Estimates, from a fitted model

# ML-estimated elastic constant C11 [GPa]; ML-estimated average volume per atom [Å³ per atom]
CeTe2H | 66, 27.0
Na7Ag2As3 | 43.8, 26.1
Ca2.55PAu0.45I3 | 49.0, 33.1
Ba2Eu3Ti2Se9 | 74, 28.2
rhombohedral Li4PCl (space group R-3m, rhombohedral) | 75, 16.27
ErSi3Rh4 | 313, 14.77
BiFeNi | 138, 16.45
Zr5P3 | 259, 18.44
AlIn2As3 | 99, 25.9
CaCu4Sb12 | 107, 24.9
Nb0.14Mo0.86 | 431, 15.80
Al0.8Co6.32Se0.044W0.836 | 273, 11.59
Al3Hg2P3S14 | 45.1, 23.8
cubic TeP (space group Pm-3m, cubic) | 114, 23.7
Cu3NCl0.3F2.7 | 74, 13.40
Fe0.1Mn0.9 | 159, 12.52
tetragonal KNO4 (space group I4_1/a, tetragonal) | 27.6, 15.09
Cd3Ga4Hg10Se19 | 60, 26.7
Ti1.1Ni0.9 | 225, 13.92
YbAl2.97Si0.03 | 167, 19.08
Rb2PtBr6 | 20.5, 31.6
YRh2B2Si | 292, 13.17
SrTiV | 74, 26.1
HfNi2B2C | 360, 9.89